Output of a DFT surrogate for materials that may not exist (not first-principles results):

Formula  Functional  Remark  Young's modulus [GPa]
La0.16Sn0.11Te0.04S0.69 glass  ML-r²SCAN+rVV10  a learned potential made the glass  30.3
Hf0.61Al0.2Si0.19O1.9 glass  ML-r²SCAN+rVV10  a learned potential made the glass  132
Ba0.61K0.39O0.805 glass  ML-r²SCAN+rVV10  a learned potential made the glass  30.2
Ge0.1Te0.59Se0.31 glass  ML-r²SCAN+rVV10  a learned potential made the glass  17.4